Values estimated by a neural network for known or invented materials (not calculations).

## KF(100)/PtS(101) interface
ML-r²SCAN+rVV10 with HSE06 band edges results
valence offset (film less substrate): -4.07 eV